Properties predicted by machine learning for real and hypothetical materials (not simulated directly)

1. Hf-doped Al at 800 K: ML-DFT-r2SCAN segregation free energy at grain boundaries (ΔF_seg) -0.3 eV
2. Os in Ni at 700 K: ML-DFT-r2SCAN segregation free energy at grain boundaries (ΔF_seg) -0.2 eV
3. As in Cu at 900 K: ML-DFT-r2SCAN segregation free energy at grain boundaries (ΔF_seg) -0.6 eV
4. Ga-doped Cu at 650 K: ML-DFT-r2SCAN segregation free energy at grain boundaries (ΔF_seg) -0.2 eV
5. F-doped Ti at 400 K: ML-DFT-r2SCAN segregation free energy at grain boundaries (ΔF_seg) -0.2 eV
6. Mn-doped Ni at 650 K: ML-DFT-r2SCAN segregation free energy at grain boundaries (ΔF_seg) -0.2 eV
7. F-doped Ni at 650 K: ML-DFT-r2SCAN segregation free energy at grain boundaries (ΔF_seg) -1.4 eV
8. Mn in Cu at 700 K: ML-DFT-r2SCAN segregation free energy at grain boundaries (ΔF_seg) -0.2 eV
9. Ir in Al at 750 K: ML-DFT-r2SCAN segregation free energy at grain boundaries (ΔF_seg) -0.6 eV
10. Ti in Cu at 450 K: ML-DFT-r2SCAN segregation free energy at grain boundaries (ΔF_seg) -0.5 eV
11. Os-doped Pt at 550 K: ML-DFT-r2SCAN segregation free energy at grain boundaries (ΔF_seg) 0.0 eV
12. O-doped Ag at 600 K: ML-DFT-r2SCAN segregation free energy at grain boundaries (ΔF_seg) -0.4 eV
13. C-doped Mo at 650 K: ML-DFT-r2SCAN segregation free energy at grain boundaries (ΔF_seg) -2.3 eV
14. W in Al at 550 K: ML-DFT-r2SCAN segregation free energy at grain boundaries (ΔF_seg) -0.4 eV
15. Ba-doped W at 850 K: ML-DFT-r2SCAN segregation free energy at grain boundaries (ΔF_seg) -3.1 eV
16. Co-doped Rh at 650 K: ML-DFT-r2SCAN segregation free energy at grain boundaries (ΔF_seg) -0.2 eV
17. Sr in Ni at 600 K: ML-DFT-r2SCAN segregation free energy at grain boundaries (ΔF_seg) -2.2 eV
18. S-doped Au at 800 K: ML-DFT-r2SCAN segregation free energy at grain boundaries (ΔF_seg) -0.6 eV
19. Pd-doped W at 450 K: ML-DFT-r2SCAN segregation free energy at grain boundaries (ΔF_seg) -1.5 eV
20. Sr-doped Ti at 500 K: ML-DFT-r2SCAN segregation free energy at grain boundaries (ΔF_seg) -0.5 eV
21. Ba-doped Cu at 450 K: ML-DFT-r2SCAN segregation free energy at grain boundaries (ΔF_seg) -2.3 eV
22. C-doped Al at 500 K: ML-DFT-r2SCAN segregation free energy at grain boundaries (ΔF_seg) -0.5 eV
23. Ge-doped Ni at 900 K: ML-DFT-r2SCAN segregation free energy at grain boundaries (ΔF_seg) -0.4 eV
24. Ni-doped Ir at 750 K: ML-DFT-r2SCAN segregation free energy at grain boundaries (ΔF_seg) -0.2 eV